Machine-learning estimates, not calculations

When a N atom at an interstitial site beside a F interstitial in monoclinic HfO2 (P21/c) is calculated with estimated HSE06, the complex binding energy for total charge 0 is 1.02 eV.
When the +4 state of interstitial C in ZrO2 (tetragonal) is calculated with ML-estimated HSE06, the migration energy is 1.48 eV.
When F on Si's site next to Pd on Si's site in 4H-SiC is calculated with ML-HSE06, the charge-conserving binding energy for F_Si(+2) + Pd_Si(0) → F_Si–Pd_Si(+2) is 1.13 eV.
We ran ML-predicted HSE06 on Ca on Al's site next to interstitial Cr in θ-Al2O3 and found that its binding energy when E_F lies at the valence band's top is 0.75 eV.